A fitted model's guesses for known or invented materials:

When Sr2Ru3B5 in C2 is calculated with ML-DFT-r2SCAN, the lowest bare plasma energy over all polarisations is 1.65 eV.